Estimates for ideal, clean interfaces

* BaMoO₃(110) on a ScVO₄(101) substrate: estimated r2SCAN+rVV10 (remark: this method failed a lab check: work of separation) work of separation W_sep 1.37 J/m^2
* Cu(111)/anatase-structured TiO₂(101): estimated r2SCAN+rVV10 (remark: this method failed a lab check: a work of adhesion's change between two substrates) work of separation W_sep 0.74 J/m^2
* I-42m Zr3GeO8(001) on Cmc21 Bi2GeO5(100): estimated r2SCAN+rVV10 work of separation W_sep 1.5 J/m^2
* TiN(100) on a V₃Sb(100) substrate: estimated r2SCAN+rVV10 work of separation W_sep 2.82 J/m^2
* Cu₃Au(111) on a TiSe₂(0001) substrate: estimated r2SCAN+rVV10 work of separation W_sep 1.1 J/m^2
* Cmmm Ta5B6(010) on Fm-3m Ag(100): estimated r2SCAN+rVV10 work of separation W_sep 2.85 J/m^2
* HoMg(100) on a Mo(111) substrate: estimated r2SCAN+rVV10 work of separation W_sep 3.49 J/m^2
* Al₃Sc(111)/Co-terminated CoSi(111): estimated r2SCAN+rVV10 (remark: this method has passed no lab check, and failed one on pairs that react) work of separation W_sep 2.99 J/m^2
* Li(100) on a CdSiAs₂(110) substrate: estimated r2SCAN+rVV10 (remark: this method failed a lab check: work of separation) work of separation W_sep 1.71 J/m^2
* Imma BaAg2(112) on P6/mmm TaB2(10-12): estimated r2SCAN+rVV10 work of separation W_sep 2.21 J/m^2
* Sr(111)/CaF₂(111): estimated r2SCAN+rVV10 (remark: this method failed a lab check: a work of adhesion's change between two substrates) work of separation W_sep 0.34 J/m^2
* YSb(100) on an α-W(100) substrate: estimated r2SCAN+rVV10 work of separation W_sep 3.57 J/m^2
* Cu₁₅Si₄(100) on a CsPbF₃(100) substrate: estimated r2SCAN+rVV10 (remark: this method failed a lab check: work of separation) work of separation W_sep 0.77 J/m^2
* cubic C(111) on a tetragonal GeO₂(101) substrate: estimated r2SCAN+rVV10 work of separation W_sep 5.34 J/m^2
* NdSe(100) on a SrMoO₄(001) substrate: estimated r2SCAN+rVV10 (remark: this method failed a lab check: work of separation) work of separation W_sep 0.9 J/m^2
* SrHg(110) on a Bi₂O₂Se(112) substrate: estimated r2SCAN+rVV10 (remark: this method failed a lab check: work of separation) work of separation W_sep 1.58 J/m^2
* Os(0001) on Li2O(111) (antifluorite structure): estimated r2SCAN+rVV10 (remark: this method failed a lab check: a work of adhesion's change between two substrates) work of separation W_sep 0.84 J/m^2
* Hf(101̄1) on a VB(010) substrate: estimated r2SCAN+rVV10 work of separation W_sep 5.3 J/m^2
* Na(100) on a Na₂Se(111) substrate: estimated r2SCAN+rVV10 (remark: this method failed a lab check: work of separation) work of separation W_sep 0.27 J/m^2
* ThP(100) on a ThRh₃(111) substrate: estimated r2SCAN+rVV10 work of separation W_sep 2.86 J/m^2
* Pnma CaZrO3(100) on P21/c LaTaO4(100): estimated r2SCAN+rVV10 work of separation W_sep 1.37 J/m^2
* P-421c Pd4Se(100) on I41/amd TiO2(112): estimated r2SCAN+rVV10 (remark: this method failed a lab check: work of separation) work of separation W_sep 1.16 J/m^2
* CoAl(110)/layered boron nitride-structured BN(0001): estimated r2SCAN+rVV10 (remark: this method failed its lab check) work of separation W_sep 0.23 J/m^2
* IrSi(011) on a TmMg(100) substrate: estimated r2SCAN+rVV10 work of separation W_sep 3.7 J/m^2
* R-3m CaCN2(11-20) on P-3m1 HfSe2(0001): estimated r2SCAN+rVV10 work of separation W_sep 0.37 J/m^2
* TiN(001)/corundum-structured Al₂O₃(011̄2): estimated r2SCAN+rVV10 (remark: this method failed a lab check: a work of adhesion's change between two substrates) work of separation W_sep 1.17 J/m^2
* P63/mmc Mo2GaC(0001) on P63/mmc V2AlC(0001): estimated r2SCAN+rVV10 work of separation W_sep 5.96 J/m^2
* LuIr₂(111) on a CaAl₄O₇(100) substrate: estimated r2SCAN+rVV10 (remark: this method failed a lab check: work of separation) work of separation W_sep 1.68 J/m^2
* Im-3m Li(111) on I41/amd LuPO4(110): estimated r2SCAN+rVV10 (remark: this method failed a lab check: work of separation) work of separation W_sep 0.98 J/m^2
* Co(0001)/Mo₂N(001): estimated r2SCAN+rVV10 (remark: this method has passed no lab check, and failed one on pairs that react) work of separation W_sep 3.66 J/m^2
* Bi(0001) on Ta2O5(111) (B-type pentoxide structure): estimated r2SCAN+rVV10 (remark: this method failed a lab check: a work of adhesion's change between two substrates) work of separation W_sep 0.32 J/m^2
* ScN(100) on a Si(100) substrate: estimated r2SCAN+rVV10 work of separation W_sep 1.24 J/m^2